Sr0.5Ba0.5HfO3/PbHf0.25Ti0.75O3 on Sr0.5Pb0.5SnO3(001); an ML model of a dielectric-dependent hybrid + spin-orbit coupling (remark: this method failed a lab check); conduction band step from Sr0.5Ba0.5HfO3 to PbHf0.25Ti0.75O3 -2.2 eV
ZrSi(010) [Cmcm] grown on CdS(11-20) [P63mc]; ML-r²SCAN+rVV10 (remark: this method failed a lab check); work of separation W_sep 1.0 J/m^2
Al0.5625Ga0.4375As/Al0.8125Ga0.1875As on Zn0.875Cd0.125Se(001); ML-HSE06 + spin-orbit coupling (remark: this method failed a lab check); conduction band step from Al0.5625Ga0.4375As to Al0.8125Ga0.1875As -0.1 eV
monoclinic Cs2TlBiBr6 (P21/c); ML-r²SCAN+rVV10; formation energy from the elements -1.4 eV atom⁻¹
SrZn2P2(0001) [P-3m1] grown on Ta3N5(001) [Cmcm]; ML-r²SCAN+rVV10 with HSE06 band edges; valence band step from Ta3N5 to SrZn2P2 1.1 eV
tetragonal RuIn3 (P42/mnm), Ge(In) center, in the growth that favours it most; ML-r²SCAN with HSE06 band edges (remark: further charges may be stable); ΔHf (EF = E_VBM + Eg/2) 0.1 eV
Pr2O2S (Pna21); ML-r²SCAN+rVV10; shear modulus G 44 GPa
Zr13Pt2 (P-1), (110) surface; ML-r2SCAN; surface energy 1.8 J/m^2
crystalline OsNb electrode on a-HfO2; ML-r2SCAN (remark: a learned potential made the glass); unrelaxed W_sep 3.5 J/m^2
BaTi2Bi2 (P-3m1), temperature: 300; ML-r²SCAN+rVV10; lattice contribution to the thermal conductivity at 300 K (directional average, single isotope per element, r2SCAN + BTE) 6 W/(m K)
NaBiTe2 (Fd-3m), at 300 K; ML-r²SCAN+rVV10; lattice thermal conductivity κl in the absence of isotopic disorder 1.1 W/(m K)
BaSnO3 (R-3), (01-12) surface; an ML model of the study of adsorption in HSE06+D4 (starting from r²SCAN's structures); F adsorption energy (HSE06+D4) 0.8 eV
Ca(111) on In2O3(0001) (corundum structure); ML-r²SCAN+rVV10 with HSE06 band edges; Schottky barrier height for electrons -0.7 eV
a-Ta0.9Sm0.1O2.4/GaN insulator-semiconductor interface; ML-r²SCAN with hybrid band edges (remark: a learned potential made the glass; this method failed a lab check; 4f levels left out); conduction band offset (CBO, Ta0.9Sm0.1O2.4 relative to GaN) 1.3 eV
Bi2O2Se(112) [I4/mmm] grown on Sr2NI(0001) [R-3m], lattice match 2; ML-r²SCAN+rVV10 with HSE06 band edges; valence band step from Sr2NI to Bi2O2Se 0.9 eV
LiNd2HO3 (Immm), (112) surface, from the bulk band edges; ML-HSE06 (remark: 4f levels left out); E_vac − E_VBM 5.4 eV